Compound; Functional; Remark; Static relative permittivity
melt-quenched amorphous Si14.5Ba11.6La9.1Hf6.2O41.5N16.9; ML-r2SCAN; a learned potential made the glass; 15